Estimates from a network trained on simulations (not simulated directly).

| crystal | space group | system | method | remark | result |
|---|---|---|---|---|---|
| TaThN3 | Pnma, #62 | (001) surface plane | ML-r2SCAN | - | IP 4.78 eV |
| BaWO4 (001) [I41/a]/BaS (100) [Fm-3m] interface | - | - | ML-r2SCAN+rVV10 with HSE06 band edges | - | valence band discontinuity ΔE_v (positive if higher in BaWO4) -2.62 eV |
| amorphous tantalum silicon yttrium oxynitride (Ta0.7Si0.24Y0.06O1.439N0.588) | - | - | ML-r2SCAN | a learned potential made the glass | predicted band gap (tail states included) 2.61 eV |
| W (110)/MgSiN2 (100) | - | - | ML-r2SCAN+rVV10 | this method failed a lab check | work of separation W_sep 2.71 J/m^2 |
| Ti2CN4 | P-3m1, #164 | (0001) surface plane, from the bulk band edges | ML-HSE06 | - | IP 7.18 eV |
| Pm-3n Nb3Au(111) on Fddd RuGa2(001) | - | - | ML-r2SCAN+rVV10 | this method failed a lab check | work of separation W_sep 4.00 J/m^2 |
| amorphous H52C26Ge22 at 2.104 g/cm³ | - | - | ML-r2SCAN+rVV10 | a learned potential made the glass | ΔE_form 0.11 eV/atom |
| amorphous Ga0.9Hf0.1O1.13N0.28 on MoSe2 monolayer | - | - | ML-r2SCAN with hybrid band edges | a learned potential made the glass; this method failed a lab check | electron injection barrier 0.02 eV |
| FeU2MgK2Se8 | R3, #146 | - | ML-HSE06 | - | predicted energy gap 1.58 eV |
| a-Se0.66Si0.23Sb0.11 | - | - | ML-r2SCAN with HSE06's shift | a learned potential made the glass; this method failed a lab check | predicted E_Tauc 2.04 eV |
| amorphous La0.6Al0.4O1.5 on SiGe | - | - | ML-r2SCAN with hybrid band edges | a learned potential made the glass; this method failed a lab check | electron injection barrier 2.40 eV |
| InN (10-10) [P63mc]/Mg2Sn (111) [Fm-3m] interface | - | - | ML-r2SCAN+rVV10 with HSE06 band edges | - | valence band discontinuity ΔE_v (positive if higher in InN) -1.49 eV |
| Sn(100) on PtSi(210) (MnP structure) | - | - | ML-r2SCAN+rVV10 | this method failed a lab check | work of separation W_sep 1.56 J/m^2 |
| InPtScP | Cmc21, #36 | - | ML-r2SCAN | - | Drude plasma energy ħΩ_p 3.52 eV |
| Ba2Al2In2Bi2O11 | P21/c | - | ML-r2SCAN | - | ε(0) 15.3 |
| RhPd3Zn4 | I4/mmm | - | ML-r2SCAN | - | Drude plasma energy ħΩ_p 5.62 eV |